Ti3Al(0001)/As2Te3(100) Schottky contact by ML-r²SCAN+rVV10 with HSE06 band edges (remark: this method failed a lab check) → n-type Schottky barrier height 0.25 eV
LaGa2(10-11)/InGaSb2(100) [zincblende (110)] Schottky contact by ML-r²SCAN+rVV10 with HSE06 band edges (remark: this method failed a lab check) → n-type Schottky barrier height -0.06 eV
ScAl3(110)/K2Te(111) Schottky contact by ML-r²SCAN+rVV10 with HSE06 band edges (remark: this method failed a lab check) → n-type Schottky barrier height 0.35 eV
PtGe(001)/CuGaTe2(110) Schottky contact by ML-r²SCAN+rVV10 with HSE06 band edges (remark: this method failed a lab check) → n-type Schottky barrier height 0.85 eV
Ni3P(100)/monoclinic Al2O3(100) Schottky contact by ML-r²SCAN+rVV10 with HSE06 band edges (remark: this method failed a lab check) → n-type Schottky barrier height 2.54 eV
TiAlN2(001) [rock salt (100)]/BaWO4(001) Schottky contact by ML-r²SCAN+rVV10 with HSE06 band edges (remark: this method failed a lab check) → n-type Schottky barrier height 0.72 eV
PtTe2(0001)/Ba2OTe(001) Schottky contact by ML-r²SCAN+rVV10 with HSE06 band edges (remark: this method failed a lab check) → n-type Schottky barrier height 1.85 eV
Nb2AlPt(0001) (P63/mmc)/hexagonal GaN(0001)A Schottky contact, lattice match 2 by ML-r²SCAN+rVV10 with HSE06 band edges (remark: this method failed a lab check) → n-type Schottky barrier height 1.11 eV
NdS(100)/Ge(100) Schottky contact by ML-r²SCAN+rVV10 with HSE06 band edges (remark: this method failed a lab check; 4f levels left out) → n-type Schottky barrier height 0.86 eV
Ag(100)/HgCdO2(11-1) Schottky contact by ML-r²SCAN+rVV10 with HSE06 band edges (remark: this method failed a lab check) → n-type Schottky barrier height 0.07 eV
WSi2(001)/NaInSe2(11-20) Schottky contact by ML-r²SCAN+rVV10 with HSE06 band edges (remark: this method failed a lab check) → n-type Schottky barrier height 0.09 eV
Ta(110)/RbI(100) Schottky contact by ML-r²SCAN+rVV10 with HSE06 band edges (remark: this method failed a lab check) → n-type Schottky barrier height 0.97 eV